Estimates from a network trained on simulations for real and hypothetical materials.

ML-DFT (r2SCAN) gives amorphous S89La11 oxynitride with 20% N (remark: a learned potential made the glass) an energy of formation of -1.9 eV per atom.
ML-DFT (r2SCAN) predicts that Mg2InSbN4 [I-4] (temperature: 300) has an average LTC at 300 K excluding isotope scattering, from r2SCAN Boltzmann transport calculations of 50 W/(m K).
ML-r2SCAN+rVV10 with HSE06 band edges gives a Na-site vacancy (V_Na) in NaAgIn2S4 [Imma] (growth conditions giving the lowest defect formation energy) (remark: further charges may be stable) an E_form (EF at midgap) of 0.4 eV.
ML-r2SCAN+rVV10 gives Sr10CaSn6Se16S [R3m] (remark: without LO-TO splitting) a top zone-centre optical mode of 212 cm-1.
ML-r2SCAN+rVV10 predicts that C16H16 [P-4n2] has a formation energy per atom of 0.0 eV per atom.
ML-DFT (r2SCAN) predicts that Sc6MnIn2 [P-62m] has a plasma frequency of 2.3 eV.
ML-r2SCAN+rVV10 predicts that cubic KF(100)/SiC(100) [F-43m] (remark: this method failed a lab check) has an ideal work of separation (W_sep) of 0.6 J m⁻².
ML-DFT (r2SCAN) gives RbRaAs [P63/mmc] an incompressibility of 23 GPa.
ML-hybrid DFT (HSE06) predicts that Re4Ce3PuTe8 [R-3m] has an estimated bandgap of 0.6 eV.
ML-r2SCAN+rVV10 with HSE06 band edges gives rhombohedral Al2O3(0001) with a monoclinic Ba2TiO4(001) overlayer a valence band lineup (film measured from the substrate) of 0.9 eV.
ML-r2SCAN+rVV10 with HSE06 band edges predicts that Ni(001) deposited on LaInO3(010) has a barrier height ΦBn of 1.9 eV.
ML-hybrid DFT (HSE06) predicts that Sn5H4O3 [P21/c] has an estimated bandgap of 1.6 eV.
ML-DFT (r2SCAN) predicts that the largely disordered PbW–a-ZrO2 interface (remark: a learned potential made the glass) has an unrelaxed work of separation of 0.7 J m⁻².
an ML model of a dielectric-dependent hybrid+SOC gives the AgNbO3/LaGaO3 heterojunction grown on YScO3(001) (remark: this method failed a lab check) a valence band lineup (first layer measured from the second layer) of 0.9 eV.
ML-DFT (r2SCAN) predicts that the (10-17) surface of Ir7Pt6 [R-3m] has a vacuum work function of 5.5 eV.
ML-HSE06+SOC gives the In0.375Al0.1875Ga0.4375As/Al0.625Ga0.375As0.4375Sb0.5625 heterojunction grown on InP(001) (remark: this method failed a lab check) a valence band lineup (first layer measured from the second layer) of -0.3 eV.
ML-r2SCAN+U predicts that Co3MnO4 [Pmn21] has an effective mass of electrons of 0.4 mₑ.
ML-r2SCAN+rVV10 with HSE06 band edges gives Tl(0001) on BaSO4(001) (baryte structure) a barrier height ΦBn of 3.6 eV.
ML-r2SCAN with HSE06 band edges gives a ZrOs contact to AlGaN2(0001) (remark: this method failed a lab check) a barrier height ΦBn of 1.1 eV.
ML-r2SCAN with HSE06's shift predicts that glassy Ga-O-N (N/(N+O) = 0.3) (remark: a learned potential made the glass; this method failed a lab check) has an estimated Tauc bandgap Eg of 2.8 eV.
ML-DD-r2SCANH with spin-orbit coupling gives MgCd3Te4 [P-4m2] an estimated bandgap of 2.1 eV.
ML-r2SCAN+rVV10 gives glassy Ag–Sb–Se (6 at.% Ag, 19 at.% Sb and 75 at.% Se) (remark: a learned potential made the glass) an E of 19 GPa.
ML-r2SCAN+rVV10 gives glassy ZnInSnZrOx (Zn:In:Sn:Zr = 35:27:22:16) (remark: a learned potential made the glass) a ρ of 6.2 g/cc.
ML-DFT (r2SCAN) predicts that the (01-12) surface plane of Ca8SnIrO12 [R-3c] (from the bulk band edges) has a VBM depth below vacuum of 2.9 eV.
ML-r2SCAN and r2SCAN+rVV10 gives Nb3SCl7 [Cm] an ε_inf of 5.8.
ML-hybrid DFT (HSE06) gives N substituting for Se (N_Se) in ZnBeSe2 [I-42d] (remark: further charges may be stable) a (1-/0) CTL above the VBM of 0.1 eV.
ML-DFT (r2SCAN) predicts that a dilute Zn impurity in Zr [P63/mmc] has an enthalpy of solution from the pure element of -0.1 eV.
ML-r2SCAN+U predicts that La2CrSbO7 [Cmmm] has an effective mass of electrons of 0.9 mₑ.
ML-hybrid DFT (HSE06) predicts that NaKTe3 [Cmc21] has an estimated bandgap of 0.9 eV.
ML-HSE06+SOC gives Ge0.875Sn0.125/In0.75Al0.25P on Si0.59375Ge0.40625(001) (remark: this method failed a lab check) a valence band lineup (first layer measured from the second layer) of 1.3 eV.
ML-r2SCAN+U on a learned potential's paths predicts that Ra_i diffusion in Ra2TiO4 [I41/acd] (ion charge: 2, path: the easiest) has a diffusion energy barrier of 0.4 eV.
ML-r2SCAN+rVV10 predicts that Rb2NpSe3Cl4F5 [P1] has a mh* of 20 mₑ.